Approximate values from a learned model for real and hypothetical materials (not first-principles results)

| Formula | Functional | Remark | Separation work [J m⁻²] |
|---|---|---|---|
| P-3m1 NiTe2(0001) on Pnma CoB(001), fit 3 | ML-r2SCAN+rVV10 | this method failed a lab check | 1.82 |
| film of PdCoO2 (01-12) on MgWO4 (010) | ML-r2SCAN+rVV10 | this method failed a lab check | 0.96 |
| Imm2 Cu2GeTe3(010) on I4/mmm BaO2(001) | ML-r2SCAN+rVV10 | this method failed a lab check | 0.28 |
| film of LaYO3 (100) on CaCl2 (010) | ML-r2SCAN+rVV10 | this method failed a lab check | 1.07 |
| Fm-3m ScSb(100) on P63/mmc Ho(0001) | ML-r2SCAN+rVV10 | this method failed a lab check | 2.03 |
| film of Ba2PbO4 (112) on NdSb (100) | ML-r2SCAN+rVV10 | this method failed a lab check | 1.72 |
| film of cubic ZrO2 (111) on LaBO3 (100), lattice match 2 | ML-r2SCAN+rVV10 | this method failed a lab check | 1.45 |
| film of TmAu (111) on Mn3Ga (001) | ML-r2SCAN+rVV10 | this method failed a lab check | 2.72 |